Calculated results with some random noise added

| crystal | space group | system | theory | remark | result |
|---|---|---|---|---|---|
| zinc-blende BN | - | S_N substitution paired with Si on the B site | approximate HSE06 | - | pair binding energy at total charge +1 -0.58 eV |
| 4H-SiC | - | B_C-P_Si pair | approximate HSE06 | - | +1/0 ionization level above the VBM -0.22 eV |
| zinc-blende GaSb | - | 0 state of mobile interstitial Si | approximate HSE06 | - | energy barrier for diffusion (excluding formation) (in all three dimensions) 0.23 eV |
| θ-Al2O3 | C2/m | Ga on Al's site next to N on O's site | approximate HSE06 | - | pair binding energy at total charge +3 -0.81 eV |
| bixbyite In2O3 | - | interstitially diffusing Mo with charge +3, unpaired electrons: 3 | approximate r2SCAN | At the lowest form or the saddle a carrier is only weakly bound, and spreads over much of the supercell | hopping barrier for long-range diffusion (in all three dimensions) 1.83 eV |
| beta-Si3N4 | - | Al substituting for Si | approximate HSE06 | - | transition level above valence band (0/-1) 0.33 eV |
| 2H-WS2 | - | nearest-neighbor pair of a hydrogen atom at an interstitial site and chlorine at a sulfur site | approximate HSE06 | - | 0/-1 level, VBM-referenced 1.02 eV |
| HfO2 | P21/c | La hopping via vacancies, monoclinic, on Hf's site, paired with a vacancy of Hf, charge -5 | approximate r2SCAN | - | migration barrier (along [0 0 1]) 2.35 eV |
| InGaZnO4 | P2/m | 1NN complex of substitutional Sn on the In site with a single O vacancy, an ordered alloy | approximate HSE06 | - | +3/+1 level relative to the VBM 2.6 eV |
| wurtzite GaN | P63mc | nearest-neighbour configuration of Sc on the Ga sublattice and the Sc_Ga substitutional defect | approximate HSE06 | - | binding energy (positive if they attract) (Fermi level at the conduction band's bottom) -0.22 eV |
| ZnSe | - | diffusing Hf interstitials in the +4 charge state, zinc-blende | approximate r2SCAN | In r2SCAN a form with the displaced host atom further from the guest, or the host further rearranged, lies up to 0.1 eV below the lowest compact form | migration barrier (in all three dimensions) 0.46 eV |
| wurtzite ZnO | P63mc | interstitial H beside a Na atom occupying a Zn site | approximate HSE06 | a level of Na_Zn may be missing | neutral-state association energy 4.1 eV |
| zinc-blende CdTe | F-43m | nearest-neighbor pair of a vacancy on the Cd site and Br at a Te site | approximate HSE06 | - | binding energy (Fermi level at the valence band's top) 0.38 eV |
| zinc-blende InP | - | Cd on In's site next to P on In's site | approximate HSE06 | - | pair binding energy (Cd_In(-1) + P_In(+2) → Cd_In–P_In(+1)) 0.36 eV |
| alpha-SnO | P4/nmm | one K atom in place of a host Sn atom directly beside substitutional K on the Sn site | approximate HSE06 | - | binding energy (positive if they attract) (between neutral defects) -0.03 eV |
| Sc2O3 | - | La in interstitial configuration in the +3 charge state, bixbyite | approximate HSE06 | - | migration energy (in all three dimensions) 2.81 eV |